Estimates for ideal, clean interfaces

[estimated r²SCAN+rVV10] orthorhombic RuGa₂ (001)/rhombohedral FeBO₃ (0001) stack: work per unit area to separate the interface into two free surfaces = 1.57 J/m2
[estimated r²SCAN+rVV10] I4/mmm WSi2(001) on Pbcn W2C(010): work per unit area to separate the interface into two free surfaces = 4.58 J/m2
[estimated r²SCAN+rVV10] rhombohedral Ti₅Al₂C₃ (0001)/fcc Th (100) stack: work per unit area to separate the interface into two free surfaces = 2.66 J/m2
[estimated r²SCAN+rVV10] fcc Cu (110)/CsCl-type HoHg (111) stack: work per unit area to separate the interface into two free surfaces = 2.78 J/m2
[estimated r²SCAN+rVV10] tetragonal W₅Si₃ (100)/orthorhombic MoP₂ (010) stack: work per unit area to separate the interface into two free surfaces = 2.16 J/m2
[estimated r²SCAN+rVV10] P42/n Hf3Ge(100) on Pm-3m LiTl(100): work per unit area to separate the interface into two free surfaces = 2.13 J/m2
[estimated r²SCAN+rVV10] monoclinic CuAl (11-2)/cubic MgPd (110) stack: work per unit area to separate the interface into two free surfaces = 2.68 J/m2
[estimated r²SCAN+rVV10] tetragonal NbTe₄ (100)/NaCl-type ThGe (100) stack: work per unit area to separate the interface into two free surfaces = 1.02 J/m2
[estimated r²SCAN+rVV10] hexagonal CrSb (10-10)/orthorhombic RuSb₂ (010) stack (remark: this method failed a lab check: work of separation): work per unit area to separate the interface into two free surfaces = 1.41 J/m2
[estimated r²SCAN+rVV10] Cmcm CaAg(001) on Pnma LaScO3(001) (remark: this method failed a lab check: work of separation): work per unit area to separate the interface into two free surfaces = 1.39 J/m2
[estimated r²SCAN+rVV10] AlB2-type YSi₂ (11-20)/Ruddlesden-Popper Ba₂ZrS₄ (110) stack (remark: this method failed a lab check: work of separation): work per unit area to separate the interface into two free surfaces = 0.71 J/m2
[estimated r²SCAN+rVV10] Pm-3m TiRe(100) on P4/mbm Hf3Ge2(110): work per unit area to separate the interface into two free surfaces = 5.41 J/m2